Surrogate-model predictions for materials that may not exist (not calculations).

amorphous Si83Mg9Ti8 oxynitride with 19% N was studied in ML-HSE06 (remark: a learned potential made the glass), where its estimated bandgap with tail states equals 3.5 eV. Within ML-r2SCAN, the interface between AuMg and amorphous Al2O3 (remark: a learned potential made the glass; this method failed a lab check) is found to have a Φ_m,eff of 3.6 eV.